Machine-learning estimates for possibly hypothetical materials (not simulated directly).

[ML-r2SCAN] La3Pd4P4 in Immm, no. 71: incompressibility = 117 GPa
[ML-r2SCAN] ZnP4 in P-1, (2-21) surface: WF = 5.06 eV
[ML-r2SCAN] Ra2TaO(PO4)2F in P2_1, no. 4: static εr = 9.8
[ML-r2SCAN] amorphous GeTeSe (atomic ratio Ge:Te:Se = 4:37:59) (remark: a learned potential made the glass): static relative permittivity εr = 19.5
[ML-r2SCAN+rVV10] amorphous Sc77B23 oxide (remark: a learned potential made the glass): mass density = 3.51 g/cm^3
[ML-r2SCAN+rVV10] amorphous Al15.1Hf10.4Si10.4O64.2 (remark: a learned potential made the glass): modulus of elasticity = 117 GPa
[ML-r2SCAN+rVV10] W(110) [Im-3m] on trigonal CaMg2N2(0001) (remark: this method failed a lab check): interfacial work of separation = 1.52 J/m²
[ML-r2SCAN+rVV10] Be(0001)/NiSi2(111) (fluorite type) (remark: this method failed a lab check): interfacial work of separation = 2.13 J/m²